Every entry in this file is a machine-learned estimate of what the listed functional would return, not a calculated or measured result. Some random noise has been added.

Note that the ML-estimated HSE06 total binding energy for a vacancy with three S and one Ga on neighbouring lattice sites in Ge (remark: all defects neutral) is 7.1 eV.
The ML-estimated HSE06 interstitial-to-cluster binding energy for an extra Nb atom between lattice sites bound to a complex of one vacancy and four In on adjoining lattice sites in silicon (remark: all defects neutral) is 0.9 eV.
This section concerns a pair of adjacent defects in SiGe (F-43m) comprising Sr at a site normally held by Si and one Ni atom in place of a host Ge atom (remark: all defects neutral), whose pairwise binding energy in ML-estimated HSE06 is 1.42 eV.
What does ML-estimated HSE06 give for the incremental binding energy (separate cluster and interstitial minus the combined complex, all neutral) of interstitial Zn trapped by the vacancy-centred AlV cluster in silicon? 3.8 eV.
In this work, the interstitial detachment energy (cost of moving the added interstitial far from the cluster, all species neutral) for the Na_i defect held at a cluster of two B substituted next to a vacancy in silicon at the ML-estimated HSE06 level is 3.5 eV.
The table lists the ML-estimated HSE06 total binding energy (fully separated minus clustered, neutral charge states throughout) for a monovacancy with two Si and two Ga substituted in its first shell in Ge (Fd-3m) as 0.7 eV.
[ML-estimated HSE06] The trapping energy (energy released when the neutral cluster binds one more neutral interstitial) for a vacancy whose nearest neighbours include two B in germanium with the Au_i defect attached is 5.0 eV.
The ML-estimated HSE06 incremental interstitial binding energy for a complex of one vacancy and one Mg on adjoining lattice sites in silicon with a single Hf interstitial attached (remark: all defects neutral) is about 3.11 eV.
Property: defect binding energy (pair and separate parts all uncharged, positive means bound); system: the Co_i defect next to interstitial Hf in germanium; ML-estimated HSE06 value: 1.7 eV.
For the defect in silicon made by adding interstitial N to a dopant-vacancy complex of composition N2V (remark: all defects neutral), ML-estimated HSE06 gives the stepwise interstitial binding energy as 3.1 eV.
The ML-estimated HSE06 value of the association energy (energy released on pairing, with all species neutral) for a substitutional Bi atom paired with Mg on the Ge sublattice at nearest-neighbour distance in Ge is 1.7 eV.
Here the cumulative binding energy for a complex of one vacancy and one B and three C on adjoining lattice sites in silicon (remark: all defects neutral) is given by ML-estimated HSE06 as 2.55 eV.
The capture energy (drop in energy on adding one neutral interstitial to the neutral cluster) that ML-estimated HSE06 assigns to silicon containing one Fe atom in an interstitial position attached to a cluster of two P substituted next to a vacancy is 3.8 eV.
As for a single B atom replacing Si and Ba on the Si sublattice side by side in Si (Fd-3m), the defect-pair binding energy (all species neutral, positive for attraction) with ML-estimated HSE06 comes out at 1.2 eV.
